Surrogate-model predictions

According to estimated r²SCAN+rVV10, the Cr(110)/RhSi(001) interface (remark: this method has passed no lab check, and failed one on pairs that react) has a W_sep of 3.84 J m⁻².
At the estimated r²SCAN+rVV10 level, RbNdSe2(10-14) deposited on Si2N2O(010) shows a W_sep of 1.61 J m⁻².
At the estimated r²SCAN+rVV10 level, CoSn(0001) deposited on Cs(110) shows a W_sep of 0.94 J m⁻².
According to estimated r²SCAN+rVV10, YB6(110) deposited on Ba3As2O8(01-12) (remark: this method failed a lab check: work of separation) has a W_sep of 1.59 J m⁻².
At the estimated r²SCAN+rVV10 level, Ti2AlC(0001) deposited on NbPd3(101) shows a W_sep of 4.37 J m⁻².
At the estimated r²SCAN+rVV10 level, ZrSi2(021) deposited on Hf2Ge(211) shows a W_sep of 3.13 J m⁻².
At the estimated r²SCAN+rVV10 level, K2PdCl4(001) deposited on InP(110) shows a W_sep of 0.22 J m⁻².
According to estimated r²SCAN+rVV10, Zr5Al3C(10-10) deposited on Be(10-11) has a W_sep of 3.06 J m⁻².
According to estimated r²SCAN+rVV10, Hf3Ge(100) deposited on Cu2ZnSnS4(001) (remark: this method failed a lab check: work of separation) has a W_sep of 3.59 J m⁻².
According to estimated r²SCAN+rVV10, K(110) deposited on TmTl(111) has a W_sep of 0.88 J m⁻².
At the estimated r²SCAN+rVV10 level, LaPt2(110) deposited on ScPt(110) shows a W_sep of 2.8 J m⁻².
At the estimated r²SCAN+rVV10 level, Ta(110) deposited on TiIr3(111) shows a W_sep of 5.74 J m⁻².
According to estimated r²SCAN+rVV10, Im-3m Mo(110) on F-43m CuI(100) (remark: this method failed a lab check: work of separation) has a W_sep of 1.9 J m⁻².
According to estimated r²SCAN+rVV10, R-3 TiNb3O6(10-11) on F-43m ErAuSn(110) has a W_sep of 1.66 J m⁻².
At the estimated r²SCAN+rVV10 level, TiAl(001) deposited on BiOF(001) (remark: this method failed a lab check: work of separation) shows a W_sep of 2.46 J m⁻².
According to estimated r²SCAN+rVV10, Fm-3m Au(100) on R-3m KNdS2(0001) (remark: this method failed a lab check: work of separation) has a W_sep of 0.43 J m⁻².
At the estimated r²SCAN+rVV10 level, Pd2B(101) deposited on HfSiO4(101) (remark: this method failed a lab check: work of separation) shows a W_sep of 1.19 J m⁻².
At the estimated r²SCAN+rVV10 level, BaAg2(011) deposited on RbO(011) (remark: this method failed a lab check: work of separation) shows a W_sep of 0.5 J m⁻².
According to estimated r²SCAN+rVV10, MoB(001) deposited on PbS(100) (remark: this method failed a lab check: work of separation) has a W_sep of 1.35 J m⁻².
According to estimated r²SCAN+rVV10, Mo3B2(100) deposited on Sr4P2O(001) (remark: this method failed a lab check: work of separation) has a W_sep of 2.25 J m⁻².
At the estimated r²SCAN+rVV10 level, Pt(111) deposited on TbAs(100) shows a W_sep of 2.93 J m⁻².
At the estimated r²SCAN+rVV10 level, Pm-3m ZrIr3(100) on F-43m HfPdSn(100) (remark: this method failed a lab check: work of separation) shows a W_sep of 4.17 J m⁻².
According to estimated r²SCAN+rVV10, Im-3m Li(110) on Fd-3m C(110) (remark: this method failed a lab check: work of separation) has a W_sep of 2.48 J m⁻².
At the estimated r²SCAN+rVV10 level, R-3c Ni3C(11-23) on Pm-3m TmTl(110) shows a W_sep of 3.35 J m⁻².
At the estimated r²SCAN+rVV10 level, AuSn(0001) deposited on TmAu(111) shows a W_sep of 2.91 J m⁻².
At the estimated r²SCAN+rVV10 level, the Pb(001)/OsO2(101) interface (remark: this method has passed no lab check, and failed one on pairs that react) shows a W_sep of 1.05 J m⁻².
According to estimated r²SCAN+rVV10, TbAs(100) deposited on NdSb(100) has a W_sep of 1.04 J m⁻².
According to estimated r²SCAN+rVV10, the AgMg(110)/β-gallia-type Ga2O3(100) interface (remark: this method failed a lab check: a work of adhesion's change between two substrates) has a W_sep of 0.79 J m⁻².
According to estimated r²SCAN+rVV10, YPt2(111) deposited on NdCd(100) has a W_sep of 3.48 J m⁻².
At the estimated r²SCAN+rVV10 level, MgAu(111) deposited on WTe2(001) shows a W_sep of 0.74 J m⁻².
According to estimated r²SCAN+rVV10, the Al(001)/Ti2N(101) interface (remark: this method has passed no lab check, and failed one on pairs that react) has a W_sep of 2.93 J m⁻².
At the estimated r²SCAN+rVV10 level, Pt(110) deposited on RbLuSe2(10-14) (remark: this method failed a lab check: work of separation) shows a W_sep of 1.56 J m⁻².